Calculated results with some random noise added

Crystal, Space group, System, Theory, Remark, Result
beta-Ga2O3, C2/m, C on O's site next to a vacancy of O, approximate HSE, C_O–v_O(+6) may not be converged; the host may rearrange around C_O–v_O(+6), "Eb ((C_O-V_O)⁶⁺ from C_O⁴⁺ + V_O²⁺, > 0 is attractive) -1.84 eV"
GaN (gallium nitride), -, "diffusion of interstitial P, triply positive", approximate r²SCAN, -, energy barrier for migration within the (0 0 1) plane 0.94 eV
monoclinic HfO2, P21/c, Sc on Hf's site next to Ti on Hf's site, approximate HSE, the host may rearrange around Sc_Hf(+1), "Eb (Fermi level at the host's own trapped hole's level, > 0 is attractive) -0.13 eV"
α-alumina, No. 167, H–vacancy defect pair (H_i–V_Al), approximate HSE, the host may rearrange around v_Al–H_i(+2); the host may rearrange around v_Al–H_i(+1), (2+/+) CTL above the VBM 0.15 eV
SiC (silicon carbide), No. 186, "vacancy-assisted diffusion of substitutional N on C sites, 4H, doubly positive, unpaired electrons: 1", approximate r²SCAN, -, energy barrier for migration within the (0 0 1) plane 5 eV
hexagonal boron nitride, -, Si–B defect pair (Si_B–B_N), approximate HSE, -, "Eb ((B_N-Si_B)⁰ from B_N⁻ + Si_B⁺, > 0 is attractive) 2.18 eV"